Surrogate-model predictions

Zn on Al's site next to interstitial N in theta-Al2O3 (C2/m) was studied in estimated hybrid DFT (HSE06) (remark: shallow levels aren't counted), where its transition level above valence band (+2/+1) equals 0.32 eV.